Approximate values from a learned model for known or invented materials.

- Zn3Ba5O (P4/mmm, No. 123): ML-r²SCAN interband contribution to ε_2 at 3 eV 4.46
- InCuRhMg (Pmmm, No. 47): ML-r²SCAN interband contribution to ε_2 at 3 eV 10.8